A fitted model's guesses for real and hypothetical materials (not first-principles results):

formula & method & remark & n-SBH [eV] \\
\hline
film of orthorhombic HfSi (110) on aragonite-type LaBO$_3$ (100) & ML-r2SCAN+rVV10 with HSE06 band edges & this method failed a lab check & 2.41 \\
Pm-3m Pd3Sn(100) on Pm-3m ScF3(110) & ML-r2SCAN+rVV10 with HSE06 band edges & this method failed a lab check & 2.45 \\
I4/m Nb5Se4(100) on R-3c Ga2O3(01-12) & ML-r2SCAN+rVV10 with HSE06 band edges & this method failed a lab check & 0.71 \\
Fd-3m LiGa(111) on F-43m AlAs(110) & ML-r2SCAN+rVV10 with HSE06 band edges & this method failed a lab check & 0.80 \\
P-3m1 Ta2C(01-11) on R3m MoS2(0001) & ML-r2SCAN+rVV10 with HSE06 band edges & this method failed a lab check & 0.56 \\
film of hexagonal NbN (10$\bar{1}$2) on pyrochlore Gd$_2$Ti$_2$O$_7$ (110) & ML-r2SCAN+rVV10 with HSE06 band edges & this method failed a lab check; 4f levels left out & 0.53 \\
film of tetragonal YSi$_2$ (001) on A-type Nd$_2$O$_3$ (0001) & ML-r2SCAN+rVV10 with HSE06 band edges & this method failed a lab check; 4f levels left out & 1.78 \\
film of tetragonal TiSb$_2$ (110) on tetragonal Cu$_2$HgSiTe$_4$ (001) & ML-r2SCAN+rVV10 with HSE06 band edges & this method failed a lab check & 0.32 \\